Machine-learning estimates, not calculations

Task: estimate the estimated r²SCAN+rVV10 result for P42/mcm AgTaF6(001) on Pna21 MgSiN2(100).
Answer: work of separation 1.3 J/m²

Q: What does estimated r²SCAN+rVV10 give for La2BiO2(101) on BaSe3(100) (remark: this method failed a lab check: work of separation)?
A: The work of separation is 2.1 J/m².

Q: What does estimated r²SCAN+rVV10 give for I4/mmm WSi2(001) on Cmcm InBr(010) (remark: this method failed a lab check: work of separation)?
A: The work of separation is 0.6 J/m².

Q: What does estimated r²SCAN+rVV10 give for VH2(110) on Ca2PI(10-14) (remark: this method failed a lab check: work of separation)?
A: The work of separation is 1.2 J/m².

Task: estimate the estimated r²SCAN+rVV10 result for RuAl(110) on rock salt-structured BaO(001) (remark: this method failed a lab check: a work of adhesion's change between two substrates).
Answer: work of separation 0.9 J/m²

Q: What does estimated r²SCAN+rVV10 give for Fm-3m KBr(110) on P42/mnm SnO2(100)?
A: The work of separation is 0.7 J/m².

Q: What does estimated r²SCAN+rVV10 give for Ni(100) on TiB(210)?
A: The work of separation is 4.9 J/m².

Q: What does estimated r²SCAN+rVV10 give for K(100) on BeS(100) (remark: this method failed a lab check: work of separation)?
A: The work of separation is 0.9 J/m².